Neural-network predictions (not simulated directly).

We ran ML-HSE06 + spin-orbit coupling on the interface of InxGa1−xP (x = 0.5625) with Al0.4375Ga0.5625As0.4375P0.5Sb0.0625, (001) orientation, at the in-plane lattice constant of GaAs (remark: this method failed a lab check) and found that its electron barrier from the first layer into the second is 0.07 eV.

We ran ML-HSE06 + spin-orbit coupling on In0.25Al0.75As0.25P0.75/In0.6875Al0.3125As on GaAs(001) (remark: this method failed a lab check) and found that its electron barrier from the first layer into the second is -0.18 eV.

When the interface of Si1−xGex (x = 0.9375) with Si1−xGex (x = 0.625), (110) orientation, at the in-plane lattice constant of InP is calculated with ML-HSE06 + spin-orbit coupling (remark: this method failed a lab check), the electron barrier from the first layer into the second is 0.06 eV.

When the interface of AlP with In0.125Ga0.875As0.4375P0.5625, (001) orientation, at the in-plane lattice constant of GaAs is calculated with ML-HSE06 + spin-orbit coupling (remark: this method failed a lab check), the electron barrier from the first layer into the second is 0.50 eV.

When the interface of GaP with InxAl1−xAs (x = 0.25), (001) orientation, at the in-plane lattice constant of InP is calculated with ML-HSE06 + spin-orbit coupling (remark: this method failed a lab check), the electron barrier from the first layer into the second is 0.47 eV.

When the interface of GaN with In0.125Al0.4375Ga0.4375N, (10−10) orientation, at the in-plane lattice constant of AlN is calculated with ML-HSE06 + spin-orbit coupling (remark: this method failed a lab check), the electron barrier from the first layer into the second is 0.04 eV.

When the interface of InP1−xSbx (x = 0.0625) with AlSb, (110) orientation, at the in-plane lattice constant of InP is calculated with ML-HSE06 + spin-orbit coupling (remark: this method failed a lab check), the electron barrier from the first layer into the second is 0.51 eV.

We ran ML-HSE06 + spin-orbit coupling on the interface of InxGa1−xP (x = 0.9375) with GaAs1−xSbx (x = 0.375), (001) orientation, at the in-plane lattice constant of InAs (remark: this method failed a lab check) and found that its electron barrier from the first layer into the second is -0.08 eV.